Surrogate-model predictions

Formula	Symmetry	System	Theory	Result
4H-SiC	P63mc	Se on C's site next to interstitial C	ML-estimated HSE	binding energy of the complex (positive = bound) for p-type limit, E_F = E_v -2.39 eV
ZB GaAs	-	complex formed by zirconium on the gallium site and copper on the gallium site (ZrGa–CuGa)	surrogate HSE	binding energy of the complex (positive = bound) for (Cu_Ga–Zr_Ga)^- formed from Cu_Ga^2- + Zr_Ga^+ 0.64 eV
α-SnO	P4/nmm	complex formed by niobium on the tin site and chlorine on the oxygen site (NbSn–ClO)	surrogate HSE	binding energy of the complex (positive = bound) for E_F = E_v + E_g/2 -0.27 eV
wurtzite AlN	P63mc	Hf on Al's site next to N on Al's site	ML-estimated HSE	binding energy of the complex (positive = bound) for neutral pair from neutral constituents 3.28 eV
monoclinic Ga2O3	-	complex formed by interstitial chromium and strontium on the gallium site (Cr_i–Sr_Ga)	surrogate HSE	binding energy of the complex (positive = bound) for (Sr_Ga–Cr_i)^+ formed from Sr_Ga^- + Cr_i^2+ 1.05 eV
β-Si3N4	P6_3/m	complex formed by interstitial potassium and carbon on the nitrogen site (K_i–C_N)	estimated HSE	binding energy of the complex (positive = bound) for (C_N–K_i)^2- formed from C_N^- + K_i^- -0.1 eV
monoclinic HfO2	-	complex formed by zirconium on the hafnium site and silver on the hafnium site (ZrHf–AgHf)	surrogate HSE	binding energy of the complex (positive = bound) for (Ag_Hf–Zr_Hf)^2- formed from Ag_Hf^2- + Zr_Hf^0 0.09 eV
rutile SnO2	-	complex formed by sulfur on the oxygen site and lanthanum on the tin site (SO–LaSn)	estimated HSE	binding energy of the complex (positive = bound) for (La_Sn–S_O)^3+ formed from La_Sn^- + S_O^4+ 2.54 eV
Si2N2O	Cmc2_1	complex formed by interstitial manganese and tin on the silicon site (Mn_i–Sn_Si)	estimated HSE	binding energy of the complex (positive = bound) for (Sn_Si–Mn_i)^2- formed from Sn_Si^2- + Mn_i^0 0.7 eV
diamond cubic Si	-	complex formed by interstitial sodium and interstitial chromium (Na_i–Cr_i)	ML-HSE	binding energy of the complex (positive = bound) for neutral pair from neutral constituents 0.3 eV
MgO	Fm-3m	complex formed by a native magnesium interstitial and germanium on the magnesium site (Mg_i–Ge_Mg)	ML-predicted HSE	binding energy of the complex (positive = bound) for (Ge_Mg–Mg_i)^2- formed from Ge_Mg^2- + Mg_i^0 2.85 eV
wurtzite BeO	P63mc	B on Be's site next to S on O's site	ML-estimated HSE	binding energy of the complex (positive = bound) for (B_Be–S_O)^3+ formed from B_Be^+ + S_O^2+ -0.79 eV
zinc-blende InP	F-43m	Al on In's site next to Sr on In's site	surrogate HSE	binding energy of the complex (positive = bound) for p-type limit, E_F = E_v 0.19 eV
bixbyite In2O3	Ia-3	complex formed by zirconium on the indium site and bromine on the oxygen site (ZrIn–BrO)	surrogate HSE	binding energy of the complex (positive = bound) for (Br_O–Zr_In)^4+ formed from Br_O^3+ + Zr_In^+ -1.04 eV
m-ZrO2	-	complex formed by interstitial iron and calcium on the zirconium site (Fe_i–Ca_Zr)	estimated HSE	binding energy of the complex (positive = bound) for neutral pair from neutral constituents 4.77 eV
quartz-type GeO2	-	complex formed by interstitial manganese and interstitial lithium (Mn_i–Li_i)	ML-HSE	binding energy of the complex (positive = bound) for neutral pair from neutral constituents 2.01 eV
wurtzite GaN	-	complex formed by interstitial sodium and oxygen on the nitrogen site (Na_i–O_N)	ML-HSE	binding energy of the complex (positive = bound) for neutral pair from neutral constituents -0.22 eV
zinc blende SiGe	F-43m	complex formed by yttrium on the germanium site and cadmium on the silicon site (YGe–CdSi), ordered alloy phase	estimated HSE	binding energy of the complex (positive = bound) for (Cd_Si–Y_Ge)^- formed from Cd_Si^- + Y_Ge^0 0.9 eV
2H-WSe2	P6_3/mmc	complex formed by interstitial lithium and aluminum on the tungsten site (Li_i–Al_W)	ML-predicted HSE	binding energy of the complex (positive = bound) for p-type limit, E_F = E_v 0.37 eV
HfZrO4	Pc	complex formed by zinc on the zirconium site and indium on the zirconium site (ZnZr–InZr), ordered alloy phase	ML-HSE	binding energy of the complex (positive = bound) for (In_Zr–Zn_Zr)^+ formed from In_Zr^0 + Zn_Zr^+ 0.75 eV
diamond (C)	-	complex formed by interstitial chromium and a vacancy (Cr_i–V_C)	ML-predicted HSE	binding energy of the complex (positive = bound) for (V_C–Cr_i)^0 formed from V_C^- + Cr_i^+ 7.61 eV
alpha-Al2O3	-	complex formed by a native aluminum interstitial and boron on the aluminum site (Al_i–B_Al)	ML-predicted HSE	binding energy of the complex (positive = bound) for (B_Al–Al_i)^3+ formed from B_Al^0 + Al_i^3+ 1.81 eV
zircon (ZrSiO4)	-	complex formed by niobium on the silicon site and hafnium on the zirconium site (NbSi–HfZr)	surrogate HSE	binding energy of the complex (positive = bound) for (Hf_Zr–Nb_Si)^+ formed from Hf_Zr^0 + Nb_Si^+ 0.1 eV
diamond-cubic Ge	-	complex formed by titanium on a lattice site and gallium on a lattice site (TiGe–GaGe)	surrogate HSE	binding energy of the complex (positive = bound) for (Ga_Ge–Ti_Ge)^- formed from Ga_Ge^- + Ti_Ge^0 -0.02 eV